Machine-learning estimates for known or invented materials

Calculations on rhombohedral UBi2As2 [R-3m] with ML-vdW-DF3-opt2 yield a ΔEf of -0.23 eV/atom.
Calculations on tetragonal RbNi4AgSe8 [P4/mbm] with ML-r2SCAN+rVV10 yield a ΔEf of -0.39 eV/atom.
With ML-r²SCAN, we obtain for tetragonal Ca2Cd9Ag4As2Pd [P4/mbm] a ΔEf of -0.28 eV/atom.
Calculations on trigonal BaCaSn2Te2O12 [P-3] with ML-r²SCAN yield a ΔEf of -1.93 eV/atom.